ML-r2SCAN meta-GGA gives amorphous aluminum yttrium silicon tantalum oxide (Y/(Al+Y+Si+Ta) = 0.3, Si/(Al+Y+Si+Ta) = 0.13, Ta/(Al+Y+Si+Ta) = 0.09) (remark: a learned potential made the glass) a ΔE_form of -3.30 eV atom⁻¹.

ML-r2SCAN meta-GGA predicts that Ca3Cu4 (R-3, no. 148) has an enthalpy of formation of -0.06 eV atom⁻¹.

ML-r2SCAN meta-GGA gives Hf6Mn3In2 (P-42_1m, no. 113) a predicted band gap E_g of 0.00 eV.

ML-HSE06 + SOC predicts that AlAs0.375P0.625/Al0.5Ga0.5As0.0625P0.9375 on GaP(001) (remark: this method failed a lab check) has a valence band step from Al0.5Ga0.5As0.0625P0.9375 to AlAs0.375P0.625 of -0.03 eV.

ML-HSE06 + SOC gives the InGaP (12.5% In)–InGaP (93.75% In) heterointerface, (001) orientation, at the in-plane lattice constant of InP (remark: this method failed a lab check) a valence band step from In0.9375Ga0.0625P to In0.125Ga0.875P of 0.34 eV.

ML-r2SCAN meta-GGA gives amorphous Se-S-As (21 at.% S and 17 at.% As, balance Se) (remark: a learned potential made the glass) a static relative permittivity of 8.2.

ML-r2SCAN meta-GGA predicts that the neutral oxygen vacancy in Lu4HfGe3O14 (R-3m, no. 166) (O-rich) has an energy of formation of 5.10 eV.

ML-r2SCAN meta-GGA gives Co7AlO12 (R-3, no. 148) a bulk modulus B of 267 GPa.